Estimates, from a fitted model

# ML-estimated bulk modulus [GPa]
Pd<sub>3</sub>I<sub>2</sub>O<sub>8</sub> = 47
Os0.85Pt0.15 = 380
CsOSP = 14
Ge<sub>0.79</sub>Sb<sub>0.21</sub> = 54
TbSn₆O₆ = 49
Cs<sub>5</sub>F<sub>9</sub>Ir = 25
Al2Ge4CN6 = 120
CuSi<sub>2</sub>Pd<sub>3</sub> = 170
SnBiS<sub>4</sub> = 37
Ce1.9Sc0.1S3 = 74
EuFeGe<sub>3</sub> = 73
Co<sub>0.2</sub>Ni<sub>0.8</sub>O = 190
Fe(ClO<sub>3</sub>)<sub>2</sub> = 20
Ga<sub>7</sub>AgSe<sub>9</sub>S<sub>2</sub> = 45
Eu<sub>2</sub>MnIn<sub>2</sub>GaNi<sub>8</sub> = 110
BaMoF<sub>6</sub> = 42